Surrogate-model predictions

Q: What does ML-r²SCAN+rVV10 give for PrCd(100) grown on Mg(10-10)?
A: The work of separation (WoS) is 1.5 J/m².

Task: estimate the ML-r²SCAN+rVV10 result for Ta(110) on top of CoSi(001) (FeSi type) (remark: this method has passed no lab check, and failed one on pairs that react).
Answer: interfacial cleavage energy 4.6 J/m²

Q: What does ML-r²SCAN+rVV10 give for Y2BiO2(001) grown on tetragonal MoO2(100)?
A: The work of separation (WoS) is 2.8 J/m².

Task: estimate the ML-r²SCAN+rVV10 result for P63/mmc ScTe(10-10) on Pm-3m FeCo(110).
Answer: work of separation (WoS) 1.5 J/m²

Q: What does ML-r²SCAN+rVV10 give for Fm-3m SrTe(100) on P4/nmm BaZrN2(001)?
A: The work of separation (WoS) is 0.4 J/m².

Task: estimate the ML-r²SCAN+rVV10 result for YbIn(110) grown on hexagonal La(0001).
Answer: work of separation (WoS) 1.8 J/m²

Task: estimate the ML-r²SCAN+rVV10 result for K3AuO(100) grown on BaSb2O6(10-12).
Answer: work of separation (WoS) 1 J/m²

Task: estimate the ML-r²SCAN+rVV10 result for FePt(100) grown on NiSb(10-11).
Answer: work of separation (WoS) 3.7 J/m²

Q: What does ML-r²SCAN+rVV10 give for TaIrTe4(001) grown on CuMnAs(100)?
A: The work of separation (WoS) is 0.9 J/m².

Q: What does ML-r²SCAN+rVV10 give for Co2MnSi(110) grown on CaO2(001) (remark: this method failed a lab check: work of separation)?
A: The work of separation (WoS) is 3.4 J/m².

Task: estimate the ML-r²SCAN+rVV10 result for RuAl(110) on top of NbC(001) (rock salt type) (remark: this method has passed no lab check, and failed one on pairs that react).
Answer: interfacial cleavage energy 3 J/m²

Q: What does ML-r²SCAN+rVV10 give for Fm-3m Fe3Al(100) on Fm-3m NaF(100) (remark: this method failed a lab check: work of separation)?
A: The work of separation (WoS) is 0.6 J/m².